Output of a DFT surrogate for materials that may not exist (not simulated directly):

formula & symmetry & case & theory & energy of formation [eV] \\
\hline
Pr3Co2Ge3 & Cmcm, orthorhombic & neutral vacancy on the Pr sublattice, in the praseodymium-rich limit & ML-r²SCAN & 3.02 \\
CsPtS3 & P-1, triclinic & neutral vacancy on the S sublattice, in the sulfur-rich limit & ML-r2SCAN+rVV10 & 0.80 \\